Within ML-r²SCAN, the (Si_Pt + Pt_Si) defect complex in orthorhombic Pt5Si3 (space group Pbam) (charge: 0) is found to have an energy to exchange two nearby atoms of 1.76 eV.